Surrogate-model predictions

With surrogate r²SCAN+rVV10, we obtain for Fm-3m Cu(111) on P4/nmm BaHCl(101) (remark: this method failed a lab check: work of separation) an interface separation energy of 0.8 J/m2.